A fitted model's guesses for real and hypothetical materials.

- Cs7Li5Ti3Sb7 [Cm, no. 8]: ML-DFT-HSE06 high-frequency dielectric constant ε∞ 6.47
- Tl2PaF7 [C2/c]: ML-DFT-HSE06 high-frequency dielectric constant ε∞ 3.02
- Ba8Zn3CdAs4P4 [Cmc21]: ML-DFT-HSE06 high-frequency dielectric constant ε∞ 8.6
- BePdO3 [P6_3mc, no. 186]: ML-DFT-r2SCAN high-frequency dielectric constant ε∞ 7.73
- LaAlO3 [P4_2mc, no. 105]: ML-DFT-r2SCAN high-frequency dielectric constant ε∞ 4.34
- Si7SnGe6C7 [P-1, no. 2]: ML-DFT-r2SCAN high-frequency dielectric constant ε∞ 10.7
- Ba2Y2O5 [P4/mmm, no. 123]: ML-DFT-r2SCAN high-frequency dielectric constant ε∞ 3.95
- LiCoSi2O6 [C2/c, no. 15]: ML-DFT-r2SCAN r2SCAN-calculated ε_inf 3.95